Estimated by a model fitted to DFT

Calculations on Cu(111)/Li3PO4(110) with ML-r2SCAN+rVV10 (remark: this method failed a lab check: a work of adhesion's change between two substrates) yield a work of separation of 0.55 J/m².
With ML-r2SCAN+rVV10, we obtain for ZrNi3(10-11) on top of VIr3(100) a work of separation of 5.88 J/m².
Calculations on R-3c Ni3C(01-12) on Pm-3m MgAu(110) with ML-r2SCAN+rVV10 yield a work of separation of 3.07 J/m².
Calculations on Fm-3m Co2FeAl(110) on Pnnm FeSe2(101) with ML-r2SCAN+rVV10 (remark: this method failed a lab check: work of separation) yield a work of separation of 2.19 J/m².
With ML-r2SCAN+rVV10, we obtain for CaMgC2O6(10-11) on top of BaNiO3(10-10) a work of separation of 0.93 J/m².
Calculations on Hf2N2S(01-11) on top of KInTe2(110) with ML-r2SCAN+rVV10 yield a work of separation of 0.36 J/m².
With ML-r2SCAN+rVV10, we obtain for Ba2BiSbO6(10-14) on top of PbF2(110) a work of separation of 0.66 J/m².
With ML-r2SCAN+rVV10, we obtain for BaNbO3(100) on top of In(101) a work of separation of 1.1 J/m².
Calculations on Ag(100) on top of Ta2B(211) with ML-r2SCAN+rVV10 yield a work of separation of 2.66 J/m².
Calculations on La2BiO2(103) on top of MgAg(100) with ML-r2SCAN+rVV10 yield a work of separation of 1.32 J/m².
With ML-r2SCAN+rVV10, we obtain for CuCl(110) on top of RbN3(101) a work of separation of 0.42 J/m².
Calculations on Im-3m Nb(110) on Pm-3m YZn(110) with ML-r2SCAN+rVV10 yield a work of separation of 2.93 J/m².
Calculations on Ti6O(0001) on top of SrCl2(111) with ML-r2SCAN+rVV10 (remark: this method failed a lab check: work of separation) yield a work of separation of 1.1 J/m².
With ML-r2SCAN+rVV10, we obtain for CuAl(11-2) on top of Li(110) a work of separation of 1.91 J/m².
With ML-r2SCAN+rVV10, we obtain for La(001) on AlN(10−10) (wurtzite structure) (remark: this method failed its lab check) a work of separation of 2.15 J/m².
With ML-r2SCAN+rVV10, we obtain for Fm-3m ThSe(100) on I41/amd Mo2N(001) a work of separation of 2.31 J/m².
With ML-r2SCAN+rVV10, we obtain for I4/mcm CuAl2(101) on Pm-3m KMgF3(100) (remark: this method failed a lab check: work of separation) a work of separation of 0.48 J/m².
Calculations on IrO2(100) on top of Ti2GaC(0001) with ML-r2SCAN+rVV10 yield a work of separation of 6.09 J/m².
With ML-r2SCAN+rVV10, we obtain for AlSb(100) on top of NaCl(100) a work of separation of 0.28 J/m².
With ML-r2SCAN+rVV10, we obtain for bcc W(100) on top of wurtzite CuI(10-10) (remark: this method failed a lab check: work of separation) a work of separation of 2.29 J/m².
With ML-r2SCAN+rVV10, we obtain for P-6m2 MoP(10-10) on I-4 Cu2ZnSnSe4(100) (remark: this method failed a lab check: work of separation) a work of separation of 0.84 J/m².
Calculations on TaP(103) on top of BaF2(111) with ML-r2SCAN+rVV10 (remark: this method failed a lab check: work of separation) yield a work of separation of 0.7 J/m².
Calculations on Ti3AlC(100) on top of Sn(101) with ML-r2SCAN+rVV10 yield a work of separation of 2.3 J/m².
Calculations on ZrH2(112) on top of Sr2Ge(001) with ML-r2SCAN+rVV10 (remark: this method failed a lab check: work of separation) yield a work of separation of 1.39 J/m².
Calculations on R-3m PtCoO2(01-12) on I4/m Ti5Se4(110) with ML-r2SCAN+rVV10 yield a work of separation of 1.77 J/m².
Calculations on NiS(10-11) on top of MoN(11-20) with ML-r2SCAN+rVV10 yield a work of separation of 2.79 J/m².
With ML-r2SCAN+rVV10, we obtain for Ti3B4(001) on top of AlN(11-20) (remark: this method failed a lab check: work of separation) a work of separation of 2.04 J/m².
With ML-r2SCAN+rVV10, we obtain for R-3c TeO3(11-20) on Fm-3m Rb2PbCl6(110) a work of separation of 0.42 J/m².
Calculations on P63/mcm Zr5Ge3(10-10) on P63/mmc PtSb(10-10) with ML-r2SCAN+rVV10 yield a work of separation of 2.9 J/m².
Calculations on PdTe2(0001) on top of Hf3Si2(100) with ML-r2SCAN+rVV10 yield a work of separation of 2.37 J/m².
Calculations on Pnma TiSi(110) on Fd-3m MgCu2(100) with ML-r2SCAN+rVV10 yield a work of separation of 2.58 J/m².
With ML-r2SCAN+rVV10, we obtain for R-3m B6O(0001) on I4/mmm BaO2(001) a work of separation of 2.43 J/m².